Estimated by a model fitted to DFT

Within estimated r2SCAN+rVV10, Immm V3B4(001) on Pnma IrGe(001) is found to have an ideal work of separation of 4.3 J/m2. Within estimated r2SCAN+rVV10, a CdF2(110)/Zr3GeO8(001) junction is found to have an ideal work of separation of 1.03 J/m2. Pm-3n Nb3Au(110) on R-3c NdAlO3(10-14) was studied in estimated r2SCAN+rVV10 (remark: this method failed a lab check: work of separation), where its ideal work of separation equals 2.47 J/m2. Within estimated r2SCAN+rVV10, a MgO2H2(0001)/La2Si2O7(011) junction is found to have an ideal work of separation of 0.81 J/m2. Im-3m K(110) on Im-3m Fe(111) was studied in estimated r2SCAN+rVV10, where its ideal work of separation equals 0.76 J/m2. a WSe2(0001)/SmSF(001) junction was studied in estimated r2SCAN+rVV10, where its ideal work of separation equals 0.27 J/m2. Within estimated r2SCAN+rVV10, P63/mmc Hf(10-10) on Immm Na2PtO2(011) (remark: this method failed a lab check: work of separation) is found to have an ideal work of separation of 2.25 J/m2. Within estimated r2SCAN+rVV10, a BaSiF6(10-10)/SiO2(001) [I-42d] junction is found to have an ideal work of separation of 0.78 J/m2. a TiSi2(010) [Fddd]/Ge2As2Te5(0001) junction was studied in estimated r2SCAN+rVV10 (remark: this method failed a lab check: work of separation), where its ideal work of separation equals 0.98 J/m2. Within estimated r2SCAN+rVV10, a LiCoO2(0001)/Ca4Sb2O(001) junction is found to have an ideal work of separation of 1.1 J/m2. a LaZn(110)/fcc Co(110) junction was studied in estimated r2SCAN+rVV10, where its ideal work of separation equals 3.16 J/m2. Within estimated r2SCAN+rVV10, a ZnO(10-10)/Li2PdO2(001) junction is found to have an ideal work of separation of 0.93 J/m2. Within estimated r2SCAN+rVV10, a BaBiO3(10-1)/cubic GaN(110) junction is found to have an ideal work of separation of 1.55 J/m2. a Ta5B6(010)/AlN(10-10) junction was studied in estimated r2SCAN+rVV10 (remark: this method failed a lab check: work of separation), where its ideal work of separation equals 2.76 J/m2. a NdZn(100)/rhombohedral LaAlO3(10-14) junction was studied in estimated r2SCAN+rVV10 (remark: this method failed a lab check: work of separation), where its ideal work of separation equals 1.68 J/m2. Within estimated r2SCAN+rVV10, a MgCu2(100)/Na3AgO2(001) junction (remark: this method failed a lab check: work of separation) is found to have an ideal work of separation of 1.24 J/m2. Within estimated r2SCAN+rVV10, La(111) on YSi(010) (remark: this method has passed no lab check, and failed one on pairs that react) is found to have an ideal work of separation of 1.78 J/m2. Within estimated r2SCAN+rVV10, a Sr3Sn2O7(100)/ZnAl2Se4(100) junction is found to have an ideal work of separation of 0.34 J/m2. Within estimated r2SCAN+rVV10, a Li(111)/MoC(11-20) junction is found to have an ideal work of separation of 2.55 J/m2. Within estimated r2SCAN+rVV10, TiN(001) on MoN-ended MoN(11−20) (remark: this method has passed no lab check, and failed one on pairs that react) is found to have an ideal work of separation of 3.25 J/m2. I-42d CdSiAs2(110) on Fm-3m CdF2(111) was studied in estimated r2SCAN+rVV10, where its ideal work of separation equals 0.58 J/m2. Im-3m W(100) on Pm-3m ScAl3(100) was studied in estimated r2SCAN+rVV10, where its ideal work of separation equals 4.53 J/m2. a bcc W(100)/YI3(0001) junction was studied in estimated r2SCAN+rVV10 (remark: this method failed a lab check: work of separation), where its ideal work of separation equals 0.67 J/m2. a RbIO3(11-20)/RbHgF3(100) junction was studied in estimated r2SCAN+rVV10, where its ideal work of separation equals 0.59 J/m2.